# Predictions of a model fitted to DFT for real and hypothetical materials

ML-r2SCAN run on La5Co4 [C2/m] finished: largest intraband plasma frequency = 2.03 eV
ML-r2SCAN run on Y3Pd3Al8 [No. 161] finished: largest intraband plasma frequency = 3.17 eV
ML-r2SCAN run on Nb5Al3C4 [No. 127] finished: largest intraband plasma frequency = 3.23 eV
ML-r2SCAN run on HfPd4Al3 [R-3m] finished: largest intraband plasma frequency = 5.27 eV